Estimated by a model fitted to DFT

scandium monoselenide (100) (Fm-3m) deposited on strontium peroxide (001) (I4/mmm) was studied in estimated r2SCAN+rVV10 (remark: this method failed a lab check: work of separation), where its work per unit area to separate the interface into two free surfaces equals 2.11 J/m².

Pbcn MgTe2O5(110) on Pm-3m BaSnO3(110) was studied in estimated r2SCAN+rVV10, where its work per unit area to separate the interface into two free surfaces equals 1.26 J/m².

I4/mmm TiH2(101) on Fm-3m ThN(100) was studied in estimated r2SCAN+rVV10, where its work per unit area to separate the interface into two free surfaces equals 1.56 J/m².

Within estimated r2SCAN+rVV10, disilicon dinitride oxide (100) (Cmc2_1) deposited on iron diselenide (001) (Pnnm) is found to have a work per unit area to separate the interface into two free surfaces of 2.11 J/m².

P-3m1 Co2AlSi2(11-20) on Fm-3m Co(100) was studied in estimated r2SCAN+rVV10, where its work per unit area to separate the interface into two free surfaces equals 3.86 J/m².

Pm-3m TbMg(110) on Cmc21 Ge2ON2(100) was studied in estimated r2SCAN+rVV10 (remark: this method failed a lab check: work of separation), where its work per unit area to separate the interface into two free surfaces equals 3.73 J/m².

nickel germanide (001) (Pnma) deposited on yttrium phosphate (100) (I4_1/amd) was studied in estimated r2SCAN+rVV10 (remark: this method failed a lab check: work of separation), where its work per unit area to separate the interface into two free surfaces equals 0.54 J/m².

Within estimated r2SCAN+rVV10, Pm-3m HfRu(110) on Fm-3m CdF2(110) (remark: this method failed a lab check: work of separation) is found to have a work per unit area to separate the interface into two free surfaces of 2.52 J/m².

Within estimated r2SCAN+rVV10, lead (100) (Fm-3m) deposited on thallium bismuth sulfide (0001) (R-3m) (remark: this method failed a lab check: work of separation) is found to have a work per unit area to separate the interface into two free surfaces of 0.38 J/m².

Within estimated r2SCAN+rVV10, osmium (0001) (P6_3/mmc) deposited on tungsten disulfide (0001) (P6_3/mmc) (remark: this method failed a lab check: work of separation) is found to have a work per unit area to separate the interface into two free surfaces of 1.15 J/m².

Ta(110) on WSi2(001) (molybdenum disilicide structure) was studied in estimated r2SCAN+rVV10 (remark: this method has passed no lab check, and failed one on pairs that react), where its reversible work per unit area to separate the interface into two free surfaces equals 4.6 J/m².

tungsten mononitride (10-12) (P-6m2) deposited on palladium diselenide (001) (Pbca) was studied in estimated r2SCAN+rVV10 (remark: this method failed a lab check: work of separation), where its work per unit area to separate the interface into two free surfaces equals 2.77 J/m².

Within estimated r2SCAN+rVV10, tantalum disilicide (10-10) (P6_422) deposited on BaPd (010) (Cmcm) is found to have a work per unit area to separate the interface into two free surfaces of 1.85 J/m².

Within estimated r2SCAN+rVV10, Pt2Si3 (0001) (P6_3/mmc) deposited on Hf3AlN (001) (Cmcm) is found to have a work per unit area to separate the interface into two free surfaces of 3.47 J/m².

Within estimated r2SCAN+rVV10, dicalcium silicide (001) (Pnma) deposited on zirconium disulfide (0001) (P-3m1) is found to have a work per unit area to separate the interface into two free surfaces of 1.07 J/m².

Within estimated r2SCAN+rVV10, iron platinum (101) (P4/mmm) deposited on pentamolybdenum trisilicide (110) (I4/mcm) is found to have a work per unit area to separate the interface into two free surfaces of 4.4 J/m².